# Output of a DFT surrogate for real and hypothetical materials (not simulated directly)

31.3Al2O3-47.3SiO2-21.4Nb2O5 glass (mol%) by ML-r2SCAN with HSE06's shift (remark: a learned potential made the glass; this method failed a lab check) → predicted optical band gap Eg from the Tauc plot 4.57 eV
NaCuIn2S4 (Pmmm) by ML-HSE06 hybrid DFT → predicted bandgap energy 1.36 eV